Neural-network predictions for real and hypothetical materials

Crystal & Method & Remark & Effective work function [eV] \\
\hline
crystalline HfMoC2 on amorphous HfO2 & ML-r²SCAN & a learned potential made the glass; this method failed a lab check & 4.1 \\